Machine-learning estimates for known or invented materials (not first-principles results):

With ML-r2SCAN, we obtain for a RhIr gate electrode on a-HfSiO4 (remark: a learned potential made the glass) a unrelaxed work of separation of 0.88 J/m².
With ML-r2SCAN, we obtain for a crystalline MgNb gate electrode on a-Al2O3, with 2 interfacial O atoms per nm² (remark: a learned potential made the glass) a unrelaxed work of separation of 2.68 J/m².